## tetragonal CaAu<sub>3</sub> (112) surface [I4/mmm]
ML-r²SCAN results
adsorption energy of F by r2SCAN: -1.25 eV